Note: every value here is a machine-learned estimate of the named method's result; none was calculated or measured. Some random noise has been added.

Note on the Li/Si(111) heterointerface hosting tellurium at a site normally held by Si (remark: an idealized interface): bulk-to-interface segregation energy with ML-estimated r²SCAN is about -3.1 eV.
ML-estimated HSE06 puts the pairing energy (neutral defects, positive means attraction) for the complex formed by Mo at an interstitial site and Cl on a lattice site in cubic diamond (C) at 3.0 eV.
Going by ML-estimated HSE06, the binding energy (positive if they attract) (between neutral defects) for a complex of niobium incorporated on the zinc sublattice and a gallium monovacancy in InGaZnO4 (P2/m, an ordered alloy) should be 5.6 eV.
The ML-estimated r²SCAN data give the interface segregation energy (referenced to the dopant inside the semiconductor, negative if the best interface site attracts it) for substitutional gallium at the boundary between Si(001) and a film of EuSi2 (ThSi2 type) (remark: an idealized interface) as -1.19 eV.
